Within an ML model of a learned potential, Ga0.79Al0.21O0.95N0.37 glass is found to have a mass density (ρ) of 4.12 g/cm3.

Within an ML model of a learned potential, (SiO2)0.87(Al2O3)0.102(Y2O3)0.028 glass is found to have a mass density (ρ) of 2.38 g/cm3.